Machine-learning estimates, not calculations

## Fm-3m HgF2(110) on C2/m BaBiO3(010)
ML-r2SCAN+rVV10 results
separation work: 1.29 J m⁻²

## film of Zr(0001) on zircon-structured HfSiO4(101)
ML-r2SCAN+rVV10 results
remark: this method failed a lab check: a work of adhesion's change between two substrates
ideal work of separation (W_sep): 2.17 J m⁻²